formula & symmetry & system & functional & remark & result \\
\hline
Na-Tl compound NaTl7 & Fm-3m & (111) facet & ML-RPBE & - & adsorption energy of O by RPBE 1.0 eV \\
glassy Hf-Nb-Ga-O-N (cation ratio Hf:Nb:Ga = 55:24:21, N/(N+O) = 0.29) & - & - & ML-r2SCAN & a learned potential made the glass & static dielectric constant 22 \\
glassy tin germanium oxide (Sn0.91Ge0.09O2) & - & - & ML-r²SCAN with HSE06's shift & a learned potential made the glass; this method failed a lab check & estimated Tauc gap 2.2 eV \\
Al(111) on a NbC(001) substrate & - & - & ML-r²SCAN+rVV10 & this method failed a lab check & work of separation 1.8 J/m² \\
AlN & Fm-3m & Si on Al's site & ML-HSE06 & further charges may be stable & transition level above valence band (0/-1) 5.3 eV \\
Sc6AgAu5 & Cmmm & - & ML-r2SCAN & - & bulk modulus 110 GPa \\
Ni(001) on a Pd2Si(0001) substrate & - & - & ML-r²SCAN+rVV10 & this method failed a lab check & work of separation 3.6 J/m² \\
TiN(001) on a LiNbO3(11−20) substrate & - & - & ML-r²SCAN+rVV10 with HSE06 band edges & - & electron barrier 0.8 eV \\
YAsS & Pnma & As and Y on each other's sites, charge: 0 & ML-r2SCAN & - & energy to exchange two nearby atoms 4.8 eV \\
glassy Si-Al-Ge-K-O-N (cation ratio Si:Al:Ge:K = 49:28:16:7, N/(N+O) = 0.42) & - & - & ML-r2SCAN & a learned potential made the glass & static dielectric constant 8 \\
barium scandium tantalum oxide BaSc2Ta2O9 & I4/mmm & - & ML-r2SCAN & - & electronic permittivity by r2SCAN 4.8 \\
NiAl(110) on a LiGaO2(010) substrate & - & - & ML-r²SCAN+rVV10 with HSE06 band edges & - & electron barrier 1.3 eV \\
Zr-Cu-Ni compound Zr10Cu3Ni18 & R-3m & - & ML-r2SCAN & - & shear modulus 74 GPa \\
glassy AlInZrOx (Al:In:Zr = 55:37:8) & - & - & ML-r2SCAN & a learned potential made the glass & static dielectric constant 12 \\
Y5Te4S & R-3m & (10-17) surface & ML-r2SCAN & - & work function 3.1 eV \\
glassy Nb-Zr-Al-O-N (cation ratio Nb:Zr:Al = 41:35:24, N/(N+O) = 0.42) & - & - & ML-r2SCAN & a learned potential made the glass & static dielectric constant 25 \\